Estimated by a model fitted to DFT

- PrB6(111) (Pm-3m) covered by Rh(111) (Fm-3m): ML-r²SCAN+rVV10 ideal work of separation (W_sep) 3.39 J/m2
- TiO2(101) (I41/amd) covered by SrAg5(10-10) (P6/mmm): ML-r²SCAN+rVV10 (remark: this method failed a lab check: work of separation) ideal work of separation (W_sep) 1.35 J/m2
- FeSe2(101) (Pnnm) covered by LaMg2(110) (Fd-3m): ML-r²SCAN+rVV10 (remark: this method failed a lab check: work of separation) ideal work of separation (W_sep) 2.13 J/m2
- CeO2(110) (Fm-3m) covered by TiGa3(112) (I4/mmm): ML-r²SCAN+rVV10 (remark: this method failed a lab check: work of separation) ideal work of separation (W_sep) 1.63 J/m2